None of the values below was calculated or measured; each is a machine-learned estimate of what the named method would yield. Some random noise has been added.

For the pair binding strength (energy by which the neutral pair lies below its separate neutral constituents) for the Si vacancy and Y on the Si sublattice in adjacent positions in the SiGe, ordered as zinc blende (the real alloy is random) lattice, the estimated HSE06 value is 3.20 eV.
If you need the neutral complex binding energy for Mn on the Ge sublattice and an interstitial N atom in adjacent positions in the SiGe (F-43m) lattice, estimated HSE06 gives 2.1 eV.
Our estimated HSE06 estimate of the neutral-pair binding energy (positive when the pair is more stable than its separate neutral parts) for a single Na atom replacing Ge and the F_Ge substitutional defect side by side in germanium is 3.0 eV.
If estimated r2SCAN+rVV10 is used for the Ir(111)/fluorite-type CeO2(111) junction incorporating 3/4 ML of C (remark: this method failed a lab check: a work of adhesion's change between two substrates), the resulting separation energy per unit area (after relaxation, impurity kept on the side that minimizes the energy) is 1.4 J/m².
Next is Co at an interstitial site at the interface of amorphous Ta0.9Nb0.1O2.5 on Si(001) (remark: an idealized interface; a learned potential made the glass), where estimated r2SCAN puts the segregation energy (minimum dopant energy over interface sites minus its energy within the semiconductor) at -0.3 eV.
